Approximate values from a learned model for possibly hypothetical materials (not simulated directly)

Task: estimate the ML-r²SCAN+rVV10 with HSE06 band edges result for the As_Se defect in Bi₄P₆Se₁₈ [P1̄] (in the growth that favours it most) (remark: further charges may be stable).
Answer: formation energy with the Fermi level at midgap 0.82 eV

Task: estimate the ML model of the study of a defect (r²SCAN+rVV10, against HSE06's band edges) result for the Iᵢ defect in Ba₄GaIn₃P₈Rb₄ [P2₁] (remark: further charges may be stable).
Answer: formation energy of the defect with the Fermi level at mid-gap, under growth conditions that favour it 2.40 eV

Q: What does an ML model of the study of a defect (r²SCAN, against HSE06's band edges) give for the Gd_Ga defect in GaN [Fm3̄m] (remark: further charges may be stable)?
A: The formation energy of the defect with the Fermi level at mid-gap, under growth conditions that favour it is 0.98 eV.

Q: What does ML-r²SCAN with HSE06 band edges give for the O_Sb defect in Cu₃Sb₄Y₃ [I4̄3d] (in the growth that favours it most) (remark: further charges may be stable)?
A: The formation energy with the Fermi level at midgap is 4.01 eV.